The numbers that follow are not calculations or measurements: all are machine-learned estimates of what the specified method would give. Some random noise has been added.

If estimated r2SCAN+rVV10 is used for the Sn(100)/W-ended tungsten carbide-type WC(0001) stack with O at an areal density of 9.7 nm^-2 between the layers (remark: this method has passed no lab check, and failed one on pairs that react), the resulting relaxed work of separation (impurity left on the energetically preferred surface) is about 0.67 J/m2.
This section concerns a layer of NiAl(110) on a substrate of rock salt-type HfN(001) with 14.2 S atoms per square nanometre sandwiched between them (remark: not checked against measurements), whose work of separation (relaxed, with the impurity staying on whichever surface gives the lower energy) in estimated r2SCAN is 1.1 J/m2.
The short answer is that the estimated HSE06 defect-defect binding energy for Ge (Fd-3m) with a single As atom replacing Ge sitting right next to an interstitial S atom (remark: all defects neutral) is 0.6 eV.
Checked the estimated HSE06 pair binding energy (neutral charge states, negative if unbound) for the first-neighbour pair formed by the Ca-on-Be substitution and a single Zn interstitial in BeO (P63mc) and got about 0.92 eV.
The value we adopt for the estimated HSE06 complex binding energy (sum of the two neutral formation energies minus that of the neutral pair) of Sc occupying one Si site directly beside the Ca_Si substitutional defect in Si (Fd-3m) is 3.1 eV.
The estimated r2SCAN functional places the relaxed work of adhesion for Sn(100) on rock salt-type TaN(110) with a sheet density of 1.3e15 O atoms per cm² between them (remark: not checked against measurements) at about 0.49 J/m².
For the Zr interstitial at an interface site in the NiB/Ge(110) stack (remark: an idealized interface), we find the estimated r2SCAN segregation energy per dopant atom to be about -3.45 eV.
For the CoAl(110)/TaN(10-10) (tungsten carbide structure) boundary decorated with Si at 4.0 atoms per nm² (remark: this method has passed no lab check, and failed one on pairs that react), the relaxed work of adhesion at the estimated r2SCAN+rVV10 level of theory is 1.35 J/m2.
Estimated HSE06 predicts the attachment energy (one extra neutral interstitial joining a neutral cluster, positive if bound) for Hf at an interstitial site attached to a vacancy decorated with one Bi on adjacent substitutional sites in Ge to be 2.7 eV.
The estimated HSE06 result for the association energy (energy released on pairing, with all species neutral) of the Zr_B substitutional defect as a nearest neighbour of one W atom in place of a host B atom in BN (F-43m) is about -0.2 eV.
The total binding energy (energy released on assembling the neutral cluster from isolated neutral defects) for a cluster of one Sb and two Be substituted next to a vacancy in Si, according to estimated HSE06, is 5.1 eV.
Density functional theory with estimated r2SCAN puts the bulk-to-interface transfer energy (dopant energy at the best interface site minus that in the semiconductor) for a single As atom replacing Si located at the Si(001)/TaB2 boundary (remark: an idealized interface) at -0.5 eV.
The relaxed work of adhesion obtained with estimated r2SCAN for Bi(0001) in contact with CoSi2(111) (fluorite structure) across an interface containing 1.3e15 atoms/cm² of Mn (remark: not checked against measurements) is 1.80 J/m2.
The estimated HSE06 result for the association energy (energy released on pairing, with all species neutral) of the F interstitial directly beside the Si_F substitutional defect in fluorite CaF2 is about 3.7 eV.
